Estimates for ideal, clean interfaces

crystal & method & remark & work of separation [J m⁻²] \\
\hline
bct In(101)/orthorhombic LaInO₃(100) interface & estimated r²SCAN+rVV10 & this method failed a lab check: work of separation & 0.9 \\
Fm-3m Pd(111) on P21/m MoTe2(001) & estimated r²SCAN+rVV10 & - & 1.73 \\
interface between Zr(0001) and YSi(010) & estimated r²SCAN+rVV10 & this method has passed no lab check, and failed one on pairs that react & 2.39 \\
antifluorite Rh₂P(100)/cubic KMgF₃(100) interface & estimated r²SCAN+rVV10 & this method failed a lab check: work of separation & 1.36 \\
Pm-3m FeNi3(110) on P63/mmc Ti(10-10) & estimated r²SCAN+rVV10 & - & 5.33 \\
Pm-3m YB6(110) on I-4 Zr3Te(110) & estimated r²SCAN+rVV10 & - & 4.84 \\
Mn5Si3-type Ti₅Si₃(101̄0)/cubic HfO₂(110) interface & estimated r²SCAN+rVV10 & this method failed a lab check: work of separation & 2.92 \\
hexagonal WC(112̄0)/hexagonal WN(101̄0) interface & estimated r²SCAN+rVV10 & - & 3.45 \\
Pbcn Mo2C(101) on Pm-3m ThRh3(111) & estimated r²SCAN+rVV10 & - & 3.85 \\
orthorhombic perovskite SrNbO₃(010)/tetragonal FePt(100) interface & estimated r²SCAN+rVV10 & - & 3.67 \\
interface between Be(0001) and TaSi₂(0001) & estimated r²SCAN+rVV10 & this method has passed no lab check, and failed one on pairs that react & 3.08 \\
cubic PtP₂(100)/cubic NaCl(100) interface & estimated r²SCAN+rVV10 & - & 0.34 \\
cubic Rb₂S(111)/trigonal SrSb₂O₆(112̄0) interface & estimated r²SCAN+rVV10 & - & 0.74 \\
tetragonal Cu₂HgSiTe₄(001)/B3 AlSb(100) interface & estimated r²SCAN+rVV10 & - & 1.61 \\
MgCu2-type YPt₂(110)/CsCl-type VTc(111) interface & estimated r²SCAN+rVV10 & - & 4.25 \\
trigonal CaZn₂As₂(0001)/monoclinic V₂O₅(001) interface & estimated r²SCAN+rVV10 & - & 0.6 \\